Calculated results with some random noise added

Compound  Space group  System  Theory  Remark  Result
Ge  Fd-3m  Sb migration by the interstitial mechanism, diamond-cubic, charge +1  approximate DFT (r2SCAN)  -  migration barrier (in all three dimensions) 0.86 eV
zinc-blende InP  -  La interstitial migration, triply positive  approximate DFT (r2SCAN)  -  migration barrier (in all three dimensions) 0.75 eV
polar orthorhombic HfO2  -  Ta interstitial migration, net charge +5  approximate DFT (r2SCAN)  -  migration barrier (along [0 0 1]) 2.76 eV
zinc-blende ZnSe  -  Ti interstitial migration, doubly positive, unpaired electrons: 2  approximate DFT (r2SCAN)  The search reached its limit of time before it had tried every likely hop, so a lower path is likelier than usual  migration barrier (in all three dimensions) 1.54 eV
NiSi2  Fm-3m  H migration by the interstitial mechanism, fluorite-type  approximate DFT (r2SCAN)  The final single points moved r2SCAN's barrier by +0.24 eV, so it depends on the k-points, or on which electronic state a run finds  migration barrier (in all three dimensions) 0.65 eV
diamond-cubic Si  -  Na interstitial migration, singly positive  approximate hybrid DFT (HSE06)  -  migration barrier (in all three dimensions) 0.75 eV
diamond-cubic C  -  Ag interstitial migration, net charge 0, unpaired electrons: 3  approximate DFT (r2SCAN)  If the spin changes on the way, to 1 unpaired electrons, the barrier in r2SCAN could be as low as 4.51 eV; If the spin changes on the way, to 1 unpaired electrons, the barrier in HSE06 could be as low as 4.36 eV  migration barrier (in all three dimensions) 6.23 eV
Ni  Fm-3m  W migration by the vacancy mechanism, fcc, on Ni's site, paired with a vacancy of Ni  approximate DFT (r2SCAN)  -  migration barrier (in all three dimensions) 1.71 eV
BeO  P63mc  Ti migration by the vacancy mechanism, wurtzite, on Be's site, paired with a vacancy of Be, charge 0  approximate hybrid DFT (HSE06)  -  migration barrier (within the (0 0 1) plane) 2.37 eV
SiGe  F-43m  Zn migration by the interstitial mechanism, ordered zinc-blende, charge 0  approximate hybrid DFT (HSE06)  -  migration barrier (in all three dimensions) 0.71 eV
bcc W  -  Ta–vacancy pair moving on the W sublattice  approximate DFT (r2SCAN)  -  migration barrier (in all three dimensions) 1.56 eV
SiC  P63mc  Al migration by the vacancy mechanism, 4H, on Si's site, paired with a vacancy of Si, charge -1, unpaired electrons: 2  approximate hybrid DFT (HSE06)  -  migration barrier (within the (0 0 1) plane) 5.23 eV
bixbyite Y2O3  -  Sn interstitial migration, net charge +4  approximate DFT (r2SCAN)  -  migration barrier (in all three dimensions) 1.03 eV
bixbyite In2O3  -  Ag interstitial migration, singly positive  approximate hybrid DFT (HSE06)  -  migration barrier (in all three dimensions) 0.73 eV
CdTe  F-43m  N migration by the interstitial mechanism, zinc-blende, charge +1, unpaired electrons: 2  approximate DFT (r2SCAN)  -  migration barrier (in all three dimensions) 0.81 eV
zircon-type HfSiO4  -  In interstitial migration, triply positive  approximate hybrid DFT (HSE06)  -  migration barrier (along [0 0 1]) 0.51 eV
zinc-blende ZnTe  -  Li–vacancy pair moving on the Zn sublattice, triply negative  approximate DFT (r2SCAN)  The guest and the vacancy have formal charges of one sign, so they may repel, and be kept together only by the definition  migration barrier (in all three dimensions) 0.76 eV
WS2  P63/mmc  Se migration by the vacancy mechanism, bulk 2H, on S's site, paired with a vacancy of S, charge 0  approximate DFT (r2SCAN)  At the highest saddle the closed shell isn't the lowest electronic state; If the spin changes on the way, to 2 unpaired electrons, the barrier in r2SCAN could be as low as 3.18 eV; If the spin changes on the way, to 2 unpaired electrons, the barrier in HSE06 could be as low as 3.23 eV  migration barrier (within the (0 0 1) plane) 3.66 eV
rock-salt MgO  -  Al–vacancy pair moving on the Mg sublattice, singly negative  approximate DFT (r2SCAN)  -  migration barrier (in all three dimensions) 1.74 eV
orthorhombic YF3  -  Ni interstitial migration, net charge 0  approximate hybrid DFT (HSE06)  -  migration barrier (along [0 1 0]) 0.39 eV
Si3N4  P63/m  Au migration by the interstitial mechanism, β-phase, charge -1  approximate DFT (r2SCAN)  -  migration barrier (along [0 0 1]) 0.18 eV
ordered crystalline ZnGaInO4  -  Ca interstitial migration, doubly positive  approximate DFT (r2SCAN)  -  migration barrier (along [0 1 0]) 1.52 eV
rhombohedral TaLiO3  -  La interstitial migration, triply positive  approximate hybrid DFT (HSE06)  -  migration barrier (within the (0 0 1) plane) 4.7 eV